Surrogate-model predictions

ML-predicted HSE06 predicts that a vacant Al site as a nearest neighbour of Co at an interstitial site in wurtzite AlN (remark: shallow levels aren't counted) has a -1/-2 transition level relative to the CBM (downward) of 2.55 eV.
estimated HSE06 gives a Ba_La substitution paired with Ti in place of one La atom in hexagonal La2O3 (remark: shallow levels aren't counted) an energy of the -1/-2 transition below the conduction band bottom of 0.75 eV.
estimated HSE06 gives scandium on the molybdenum site next to a hydrogen atom at an interstitial site in bulk 2H-MoS2 (remark: shallow levels aren't counted) a 0/-1 thermodynamic level below the CBM of 1.27 eV.
ML-estimated HSE06 predicts that S occupying one O site with Hf occupying one Be site as its nearest neighbour in wurtzite BeO in P63mc (remark: shallow levels aren't counted) has a transition level below conduction band (+4/+2) of 9.48 eV.
ML-HSE06 predicts that Ga on the Hf sublattice and Ta at a site normally held by Zr side by side in HfZrO4 in Pc (an ordered alloy) (remark: shallow levels aren't counted) has an energy of the +1/0 transition below the conduction band bottom of 4.9 eV.
estimated HSE06 gives a complex of substitutional Al on the Si site and one Cr atom in an interstitial position at nearest-neighbour separation in orthorhombic Si2N2O (remark: shallow levels aren't counted) a 0/-1 level below the conduction band minimum of 2.05 eV.
estimated HSE06 gives the 1NN complex of the C-on-B substitution with a single Sn atom replacing B in bulk hexagonal BN (remark: shallow levels aren't counted) an energy of the 0/-1 transition below the conduction band bottom of 0.72 eV.
ML-HSE06 gives the 1NN complex of an interstitial Li atom with the Br-on-O substitution in monoclinic HfO2 (remark: shallow levels aren't counted) a +2/0 level below the conduction band minimum of 0.77 eV.
surrogate HSE06 predicts that the Ag_Si-Sn_Si complex in silicon (remark: shallow levels aren't counted) has a 0/-1 thermodynamic level below the CBM of 0.37 eV.
ML-HSE06 gives the Ga_Si substitutional defect with Be substituting for Si as its nearest neighbour in α-quartz SiO2 (remark: shallow levels aren't counted) a transition level below conduction band (-2/-3) of 2.99 eV.
ML-predicted DFT-HSE06 gives Si on N's site next to interstitial vanadium (V, which isn't a vacancy) in β-Si3N4 in P63/m (remark: shallow levels aren't counted) a (-1/0) CTL below the CBM of 1.21 eV.
estimated HSE06 predicts that the first-neighbour pair formed by the O_In substitutional defect and one Mg atom in place of a host In atom in bixbyite In2O3 (remark: shallow levels aren't counted) has a E_C − ε(+2/+1) of 2.06 eV.